Estimates for ideal, clean interfaces

{"formula": "YPO4 (100) (zircon type) covered by Cr (110)", "xc": "ML-r2SCAN+rVV10", "remark": "this method failed a lab check: a work of adhesion's change between two substrates", "work of separation [J/m²]": 1.18}
{"formula": "Rh2S3 (001) covered by AlInAs2 (112) [zincblende (110)]", "xc": "ML-r2SCAN+rVV10", "work of separation [J/m²]": 1.42}
{"formula": "ZrRu (100) covered by TaRu (110)", "xc": "ML-r2SCAN+rVV10", "work of separation [J/m²]": 5.31}
{"formula": "ZrGeTe4 (010) covered by Ta (100)", "xc": "ML-r2SCAN+rVV10", "remark": "this method failed a lab check: work of separation", "work of separation [J/m²]": 2.53}
{"formula": "P4/mmm NbRu(101) on P63/mmc Hf2S(0001)", "xc": "ML-r2SCAN+rVV10", "work of separation [J/m²]": 4.22}
{"formula": "Tl (10-10) covered by CrSb (10-10)", "xc": "ML-r2SCAN+rVV10", "work of separation [J/m²]": 1}
{"formula": "Ni3P (100) covered by PdAs2 (100)", "xc": "ML-r2SCAN+rVV10", "work of separation [J/m²]": 2.48}
{"formula": "Ti5Al2C3 (0001) covered by Ir (111)", "xc": "ML-r2SCAN+rVV10", "work of separation [J/m²]": 6.22}
{"formula": "NiS (02-21) covered by Ti5Se4 (100)", "xc": "ML-r2SCAN+rVV10", "work of separation [J/m²]": 1.21}
{"formula": "RuSb2 (010) covered by ZrH2 (101)", "xc": "ML-r2SCAN+rVV10", "remark": "this method failed a lab check: work of separation", "work of separation [J/m²]": 1.58}
{"formula": "Zr5Ge3 (10-10) covered by Mo5Si3 (110)", "xc": "ML-r2SCAN+rVV10", "work of separation [J/m²]": 3.78}
{"formula": "Pm-3m TbZn(100) on I4/mcm Co2B(110)", "xc": "ML-r2SCAN+rVV10", "work of separation [J/m²]": 4.19}
{"formula": "α-W (110) covered by Th (111)", "xc": "ML-r2SCAN+rVV10", "work of separation [J/m²]": 3.79}
{"formula": "LiAlGe (110) covered by Sr2GeSe4 (100)", "xc": "ML-r2SCAN+rVV10", "work of separation [J/m²]": 0.68}
{"formula": "CuSbS2 (001) covered by CaUO4 (01-12)", "xc": "ML-r2SCAN+rVV10", "work of separation [J/m²]": 0.67}
{"formula": "Sr2NBr (10-11) covered by hexagonal C (0001)", "xc": "ML-r2SCAN+rVV10", "remark": "this method failed a lab check: work of separation", "work of separation [J/m²]": 0.32}
{"formula": "Fe2O3 (01-12) covered by Cu3TaS4 (110)", "xc": "ML-r2SCAN+rVV10", "work of separation [J/m²]": 0.7}
{"formula": "R-3m Bi(01-12) on R3m GeTe(11-20)", "xc": "ML-r2SCAN+rVV10", "remark": "this method failed a lab check: work of separation", "work of separation [J/m²]": 0.46}
{"formula": "Ru (0001) covered by Ni3N (0001)", "xc": "ML-r2SCAN+rVV10", "work of separation [J/m²]": 5.31}
{"formula": "PbI2 (0001) covered by V3Ge (111)", "xc": "ML-r2SCAN+rVV10", "remark": "this method failed a lab check: work of separation", "work of separation [J/m²]": 0.99}
{"formula": "Ta2Si (101) (CuAl2 type) covered by Cd (0001)", "xc": "ML-r2SCAN+rVV10", "remark": "this method has passed no lab check, and failed one on pairs that react", "work of separation [J/m²]": 2.06}
{"formula": "TaN (11-20) [P-6m2] covered by YZn (100)", "xc": "ML-r2SCAN+rVV10", "work of separation [J/m²]": 3.26}
{"formula": "Cu3Au (111) covered by Cu (111)", "xc": "ML-r2SCAN+rVV10", "work of separation [J/m²]": 3.12}
{"formula": "LuRh2 (110) covered by Pd4Se (100)", "xc": "ML-r2SCAN+rVV10", "work of separation [J/m²]": 3.97}